Crystal, Symmetry, System, Theory, Remark, Result
MgPtMoO₆, P2₁/m, fluorine substituting for oxygen (FO), ML-HSE06, further charges may be stable, transition level above valence band (0/-1) 2.5 eV
TaGeAs, Pnma, -, ML-r2SCAN, -, energy of formation -0.3 eV/atom
LiAlS₂, Pna2₁, (0 1 0) facet, ML-r²SCAN+rVV10, -, ionization energy 6.7 eV
BaCa5O6, C2/m, "La on Ca's site, in the growth that favours it most", ML-r²SCAN with HSE06 band edges, further charges may be stable, formation energy with Fermi level in mid gap -1.3 eV
Re(0001) on TiN(110) (rock salt structure), -, -, ML-r²SCAN+rVV10, this method failed a lab check, work of separation 4.0 J/m²
Pt₆InAl, P4/mmm, (1 1 0) facet, ML-r²SCAN+rVV10, -, work function 4.8 eV
In2AlP3, Cc, -, ML-GW (G0W0 from HSE06), -, predicted band gap 2.5 eV
Sc₃InSe₆, Fdd2, (1 1 1) facet, ML-r²SCAN+rVV10, -, surface energy 0.6 J/m2
"Ca₀.₅Pb₀.₅TiO₃/PbHfO₃ heterojunction, coherently strained to (001)-oriented LaAlO₃", -, -, an ML model of a dielectric-dependent hybrid + spin-orbit coupling, this method failed a lab check, hole barrier from the first layer into the second 0.5 eV
face-centered cubic Zn, -, dilute Ru solute, ML-r2SCAN, -, heat of solution from its element -0.1 eV
Zn(0001) on CuAlO2(01−12) (delafossite structure), -, -, ML-r²SCAN+rVV10 with HSE06 band edges, -, electron barrier 1.4 eV
Al₃ZrP₂, I4̄m2, -, ML-PBEsol, -, energy of formation -0.6 eV/atom
SrBi3, Immm, (100) surface, ML-r²SCAN+rVV10, -, surface energy 0.5 J/m2
ErHSe, Pca21, -, ML-r2SCAN, -, hole mass 0.4 m_e
Mn₅Al₃, Cmmm, "manganese vacancy diffusion, path: the easiest", ML-r²SCAN on a learned potential's paths, -, migration barrier 0.9 eV
In0.875Al0.125As/Al0.875Ga0.125As on InP(001), -, -, ML-HSE06 + spin-orbit coupling, this method failed a lab check, electron barrier from the first layer into the second 0.7 eV
Ni₆UCu₁₂, R3̄, -, ML-r2SCAN, -, energy of formation 0.0 eV/atom
Sc3Ti2N4, P-3m1, "neutral Ti vacancy, Ti-rich", ML-r2SCAN, -, defect formation energy 3.6 eV
Y₁₀C₂O₃N₅, C2/m, (1 0 1) facet, ML-r²SCAN+rVV10, -, work function 2.1 eV
Ba₂Mn₂O₅, P1, "(0 1 3) facet, from the bulk band edges", ML-r2SCAN, -, ionization energy 3.9 eV
Al₃GaP₄, I4̄2m, -, ML-r²SCAN+rVV10, -, energy of formation -0.7 eV/atom
glassy Si₀.₇₇Mg₀.₂₃O₁.₇₇, -, -, ML-r2SCAN, a learned potential made the glass, formation energy -2.9 eV/atom
Sr₂CaH₆, P6̄2m, -, ML-r2SCAN, -, hole mass 1.0 m_e
HfZr₅N₃, Cmmm, (1 0 0) facet, ML-r2SCAN, -, work function 3.4 eV
Ba₃Sr₆Ca₃Sb₄P₄, P2₁/m, -, ML-r²SCAN+rVV10, -, predicted band gap 1.2 eV
"AgTaO₃/Ba₀.₅Sr₀.₅Hf₀.₂₅Sn₀.₇₅O₃ heterojunction, coherently strained to (001)-oriented SrTiO₃", -, -, an ML model of a dielectric-dependent hybrid + spin-orbit coupling, this method failed a lab check, hole barrier from the first layer into the second 1.2 eV
"Si₀.₁₂₅Ge₀.₈₇₅/GaAs₀.₇₅P₀.₁₂₅Sb₀.₁₂₅ heterojunction, coherently strained to (110)-oriented Si₀.₂₅Ge₀.₇₅", -, -, ML-HSE06 + spin-orbit coupling, this method failed a lab check, hole barrier from the first layer into the second 0.3 eV
Lu₂ScAlO₆, Immm, at T = 300 K, ML-r2SCAN, -, isotopically pure lattice thermal conductivity 8 W/(m K)
Al3In3Ga2As8, C2/c, As on Ga's site, ML-DD-RSH-CAM, further charges may be stable, transition level above valence band (0/-1) 1.7 eV
Fe2P3Se, Pm, (10-1) surface, ML-r2SCAN, -, surface energy 1.0 J/m2
amorphous Ba71Al29 oxide, -, -, ML-r²SCAN with HSE06's shift, a learned potential made the glass; this method failed a lab check, predicted Tauc gap 4.2 eV
Sm₂Ga₅, C2/m, -, ML-r2SCAN, -, bulk modulus 77 GPa